Estimated by a model fitted to DFT

| compound | space group | system | method | remark | result |
|---|---|---|---|---|---|
| 4H-SiC | P63mc | Al on C's site next to P on Si's site | surrogate HSE06 | - | charge-conserving binding energy for Al_C(+1) + P_Si(+1) → Al_C–P_Si(+2) 0.46 eV |
| alpha-Al2O3 | R-3c | B_Al-N_O complex | ML-estimated HSE06 | - | neutral-state association energy 0.65 eV |
| silicon | - | Al_Si-Au_Si complex | ML-estimated HSE06 | - | binding energy (positive if they attract) (Fermi level at the conduction band's bottom) 0.31 eV |
| monoclinic HfO2 | - | Nb substituting for Hf next to Nb substituting for Hf | ML-estimated HSE06 | shallow levels aren't counted | +2/+1 transition level relative to the CBM (downward) 2.18 eV |
| Hf0.5Zr0.5O2 in hafnia's polar orthorhombic form, with Hf and Zr in alternate (001) planes | - | Na_Hf-Zn_Zr pair | estimated HSE06 | shallow levels aren't counted | -1/-2 transition level relative to the CBM (downward) 4.2 eV |
| tetragonal ZrO2 | - | W_int(+6) | ML-predicted r2SCAN | - | activation energy for migration 3.03 eV |
| wurtzite AlN | - | Zr_Al-Cr_i pair | ML-predicted HSE06 | - | binding energy associated with Zr_Al(+1) + Cr_i(+2) → Zr_Al–Cr_i(+3) -0.94 eV |
| wurtzite GaN | - | N_i interstitial beside a Li atom occupying a Ga site | ML-estimated HSE06 | shallow levels aren't counted | 0/-1 thermodynamic level below the CBM 1.62 eV |